Mg14ZnSb [Cmmm], (010) surface plane
functional: ML-RPBE
ΔE_CO* (RPBE): -0.45 eV

Pb3Cs24ThTe24S4 [R3m], (11-20) surface plane
functional: ML-RPBE
H adsorption energy (RPBE): -0.14 eV

Cs2Sb3Au2C17 [P4/mmm], (211) surface plane
functional: ML-RPBE
H adsorption energy (RPBE): -0.27 eV

Y3Ir2Ga7 [Cmmm], (010) surface plane
functional: ML-RPBE
O adsorption energy (RPBE): -1.40 eV

Pd3Sn2 [R-3m], (0001) surface plane
functional: ML-RPBE
N adsorption energy (RPBE): 1.77 eV

AcTh9Be2Ru12 [C2/c], (31-2) surface plane
functional: ML-r²SCAN
r²SCAN adsorption energy of S: -3.05 eV

YZnBPd6 [Amm2], (010) surface plane
functional: ML-r²SCAN
r²SCAN adsorption energy of H: -0.56 eV

W4MoSi [P4/nmm], (102) surface
functional: ML-r²SCAN
r²SCAN adsorption energy of H: -0.99 eV

FePt5 [Cmmm], (010) surface plane
functional: ML-r²SCAN
r²SCAN adsorption energy of O: 1.40 eV

LaPtCu2 [R3m], (0001) surface plane
functional: ML-RPBE
Cl adsorption energy (RPBE): -2.59 eV

K2LaPuSe4 [P2/m], (12-2) surface
functional: an ML model of the study of adsorption in HSE06 (starting from r2SCAN+rVV10's structures)
ΔE_O* (HSE06): 0.93 eV

SmNiAs [P-6m2], (20-21) surface plane
functional: ML-RPBE
N adsorption energy (RPBE): -0.67 eV